Estimated by a model fitted to DFT

- bismuth oxybromide (001) on a rubidium calcium fluoride (100) substrate: estimated r2SCAN+rVV10 work per unit area to separate the interface into two free surfaces 0.23 J m-2
- LaRh(010) on an osmium diphosphide (101) substrate: estimated r2SCAN+rVV10 (remark: this method failed a lab check: work of separation) work per unit area to separate the interface into two free surfaces 3 J m-2
- platinum(001) on top of β-gallia-type gallium oxide (100): estimated r2SCAN+rVV10 (remark: this method failed a lab check: a work of adhesion's change between two substrates) reversible work per unit area to separate the interface into two free surfaces 0.93 J m-2
- Pt(111) on Sr2TiO4(001) (K2NiF4 structure): estimated r2SCAN+rVV10 (remark: this method failed a lab check: a work of adhesion's change between two substrates) reversible work per unit area to separate the interface into two free surfaces 1.18 J m-2
- gold(001) on top of lanthanum indate (100): estimated r2SCAN+rVV10 (remark: this method failed a lab check: a work of adhesion's change between two substrates) reversible work per unit area to separate the interface into two free surfaces 1.12 J m-2
- Fd-3m Gd2Sn2O7(110) on Cmcm Ca3VN3(100): estimated r2SCAN+rVV10 work per unit area to separate the interface into two free surfaces 1.51 J m-2
- titanium digermanide (111) on a tantalum(100) substrate: estimated r2SCAN+rVV10 work per unit area to separate the interface into two free surfaces 4.05 J m-2
- yttrium monosilicide (010) on a HoRh(100) substrate: estimated r2SCAN+rVV10 work per unit area to separate the interface into two free surfaces 3.2 J m-2
- LaMg₃(100) on a niobium arsenide (001) substrate: estimated r2SCAN+rVV10 work per unit area to separate the interface into two free surfaces 3.09 J m-2
- V₃Ge(100) on a Ti₃B₄(001) substrate: estimated r2SCAN+rVV10 work per unit area to separate the interface into two free surfaces 3.48 J m-2
- bismuth(0001) on a rhodium monotelluride (101̄0) substrate: estimated r2SCAN+rVV10 work per unit area to separate the interface into two free surfaces 0.47 J m-2
- thallium indium disulfide (0001) on a lithium telluride (111) substrate: estimated r2SCAN+rVV10 work per unit area to separate the interface into two free surfaces 0.22 J m-2
- silver subfluoride (101̄0) on a Co₂FeAl(110) substrate: estimated r2SCAN+rVV10 work per unit area to separate the interface into two free surfaces 2.09 J m-2
- iron(100) on a barium magnesium tungstate (100) substrate: estimated r2SCAN+rVV10 (remark: this method failed a lab check: work of separation) work per unit area to separate the interface into two free surfaces 3.14 J m-2
- nickel diantimonide (010) on an indium arsenide (110) substrate: estimated r2SCAN+rVV10 (remark: this method failed a lab check: work of separation) work per unit area to separate the interface into two free surfaces 0.74 J m-2
- strontium metaantimonate (101̄2) on a CZTS(100) substrate: estimated r2SCAN+rVV10 work per unit area to separate the interface into two free surfaces 1.03 J m-2
- Mn₂Au(110) on a MgCu₂(111) substrate: estimated r2SCAN+rVV10 work per unit area to separate the interface into two free surfaces 2.91 J m-2
- Cmcm ZrSi2(001) on Fm-3m ThP(100): estimated r2SCAN+rVV10 work per unit area to separate the interface into two free surfaces 1.54 J m-2
- CaAg(001) on a fcc cobalt(100) substrate: estimated r2SCAN+rVV10 work per unit area to separate the interface into two free surfaces 2.29 J m-2
- actinium(110) on an iron diarsenide (010) substrate: estimated r2SCAN+rVV10 (remark: this method failed a lab check: work of separation) work per unit area to separate the interface into two free surfaces 2.09 J m-2
- Ta₄N₅(001) on a hexagonal cobalt(101̄0) substrate: estimated r2SCAN+rVV10 work per unit area to separate the interface into two free surfaces 2.76 J m-2
- potassium hexachloropalladate(IV) (111) on a BaPdS₂(010) substrate: estimated r2SCAN+rVV10 work per unit area to separate the interface into two free surfaces 0.67 J m-2
- P213 RhSi(100) on Fd-3m PrPt2(110): estimated r2SCAN+rVV10 work per unit area to separate the interface into two free surfaces 3.16 J m-2
- cesium peroxide (011) on a calcium fluoride (110) substrate: estimated r2SCAN+rVV10 work per unit area to separate the interface into two free surfaces 0.29 J m-2
- Pm-3n V3Sn(110) on P213 PtAl(110): estimated r2SCAN+rVV10 work per unit area to separate the interface into two free surfaces 5.3 J m-2
- Zr₃Si(100) on a gallium phosphide (100) substrate: estimated r2SCAN+rVV10 (remark: this method failed a lab check: work of separation) work per unit area to separate the interface into two free surfaces 3.78 J m-2
- Pm-3m ScPt3(100) on P63/mcm Hf5Al3N(10-10): estimated r2SCAN+rVV10 work per unit area to separate the interface into two free surfaces 5.29 J m-2
- cesium oxide (0001) on a Na₂PtO₂(011) substrate: estimated r2SCAN+rVV10 work per unit area to separate the interface into two free surfaces 0.21 J m-2
- NdCd(100) on a pentatitanium trisilicide (101̄0) substrate: estimated r2SCAN+rVV10 work per unit area to separate the interface into two free surfaces 3.02 J m-2
- TbMg(110) on a tetrapalladium sulfide (110) substrate: estimated r2SCAN+rVV10 work per unit area to separate the interface into two free surfaces 3.99 J m-2
- AlB2-type yttrium disilicide (101̄0) on a gold(111) substrate: estimated r2SCAN+rVV10 work per unit area to separate the interface into two free surfaces 2.22 J m-2
- yttrium monosilicide (111) on a lithium selenide (110) substrate: estimated r2SCAN+rVV10 (remark: this method failed a lab check: work of separation) work per unit area to separate the interface into two free surfaces 0.65 J m-2